Machine-learning estimates for materials that may not exist (not first-principles results):

Task: estimate the ML-r2SCAN with HSE06 band edges result for WB2 on diamond(110) (remark: this method failed a lab check).
Answer: electron barrier height 4.46 eV

Q: What does ML-r2SCAN+rVV10 give for R-3m CuGaO2(01-12) on P-4m2 AlInP2(001) [zincblende (100)] (remark: this method failed a lab check)?
A: The work of separation is 0.77 J/m^2.

Task: estimate the ML-r²SCAN result for tetragonal GaMo3Si5 (#115).
Answer: bulk modulus B_0 208 GPa

Task: estimate the ML-r²SCAN result for B dissolved in Co at 800 K.
Answer: grain-boundary segregation free energy ΔG_seg -1.43 eV

Task: estimate the ML-HSE06 result for substitutional Br on the Te site in tetragonal La2O2Te (#139) (remark: further charges may be stable).
Answer: (+/0) donor level above the valence band 2.66 eV

Task: estimate the ML-r2SCAN with hybrid band edges result for a-HfO1.71N0.19/Si (remark: a learned potential made the glass; this method failed a lab check).
Answer: CBO (barrier for electrons) 1.36 eV

Q: What does ML-r²SCAN give for the Dy–W antisite pair in orthorhombic W2Dy2O9 (#60) (charge: 0)?
A: The ΔE for site exchange of a nearby atom pair is 3.93 eV.

Task: estimate the ML-r²SCAN result for orthorhombic ZrCuBiSe4 (#74).
Answer: hole mass 0.48 mₑ

Q: What does ML-r2SCAN on a learned potential's paths give for Ge migration by the interstitial mechanism in Ta9CuGe2 (P1) (path: the easiest)?
A: The migration energy ΔE_m is 0.86 eV.

Task: estimate the ML-PBEsol result for the trigonal Al5AuSi4(0001) surface (#143).
Answer: work function 4.41 eV

Task: estimate the ML-r²SCAN result for Y dissolved in Pt at 550 K.
Answer: grain-boundary segregation free energy ΔG_seg -0.73 eV

Q: What does ML-r²SCAN give for the trigonal SnInPd3Na(01-12) surface (#156)?
A: The work function is 3.84 eV.